Surrogate-model predictions

{"formula": "β-Si3N4", "case": "complex of a germanium atom occupying a silicon site and a Cr_i interstitial", "xc": "ML-HSE06", "energy lowering upon pairing, Ge_Si(-2) + Cr_i(0) → Ge_Si–Cr_i(-2) [eV]": 1.05}
{"formula": "α-Al2O3", "case": "P_O-Si_Al complex", "xc": "ML-HSE06", "energy released by the reaction P_O(-1) + Si_Al(-1) → P_O–Si_Al(-2) [eV]": 1.1}
{"formula": "tetragonal ZrO2", "case": "0 state of the Sn interstitial", "xc": "ML-estimated HSE06", "migration enthalpy [eV]": 1.19}
{"formula": "α-quartz SiO2", "case": "Te on O's site next to interstitial K", "xc": "surrogate HSE06", "remark": "shallow levels aren't counted", "position of the +1/-1 level above the VBM [eV]": 6.06}
{"formula": "diamond", "case": "Al_C-K_C complex", "xc": "surrogate HSE06", "charge-conserving binding energy for Al_C(0) + K_C(+2) → Al_C–K_C(+2) [eV]": 4.67}
{"formula": "zinc-blende ZnTe", "case": "complex of F occupying one Te site and one Ni atom in an interstitial position at nearest-neighbour separation", "xc": "surrogate HSE06", "binding energy (Fermi level at the conduction band's bottom) [eV]": 0.57}
{"formula": "rhombohedral LiTaO3", "case": "As_i carrying total charge +3", "xc": "estimated r2SCAN", "rate-limiting migration barrier [eV]": 1.83}
{"formula": "germanium", "case": "substitutional Co on the Ge site with N at a site normally held by Ge as its nearest neighbour", "xc": "estimated HSE06", "binding energy (positive if they attract) (Fermi level at mid-gap) [eV]": 1.15}
{"formula": "monoclinic HfO2", "sg": "P21/c", "case": "substitutional Mn on the Hf site immediately neighbouring the La-on-Hf substitution", "xc": "estimated HSE06", "remark": "shallow levels aren't counted", "ε(-3/-4) − E_V [eV]": 5.31}
{"formula": "wurtzite AlN", "case": "La on Al's site next to Mg on Al's site", "xc": "estimated HSE06", "remark": "shallow levels aren't counted", "ε(+1/0) measured down from the conduction band edge [eV]": 5.12}
{"formula": "wurtzite GaN", "sg": "P63mc", "case": "vacant N site with an interstitial Be atom as its nearest neighbour", "xc": "ML-predicted HSE06", "pair binding energy at total charge +3 [eV]": -0.49}
{"formula": "ZnS", "sg": "F-43m", "case": "Nb_Zn–V_Zn complex [+1], zinc-blende", "xc": "ML-predicted HSE06", "migration enthalpy [eV]": 1.75}
{"formula": "silicon", "case": "vacancy-assisted Br on Si sites (with V_Si) with charge -1", "xc": "ML-estimated r2SCAN", "migration barrier [eV]": 1.74}
{"formula": "Cu2O", "case": "interstitial Ru atom in charge state +1, cuprite", "xc": "ML-predicted r2SCAN", "long-range migration barrier [eV]": 0.94}
{"formula": "wurtzite BeO", "sg": "P63mc", "case": "Ga on Be's site next to interstitial Cr", "xc": "ML-predicted HSE06", "remark": "shallow levels aren't counted", "energy of the -3/-5 transition above the valence band top [eV]": 9.5}
{"formula": "tetragonal SrTiO3", "case": "silver in place of one strontium atom paired with calcium at a titanium site", "xc": "surrogate HSE06", "binding energy associated with Ag_Sr(-1) + Ca_Ti(-2) → Ag_Sr–Ca_Ti(-3) [eV]": 0.09}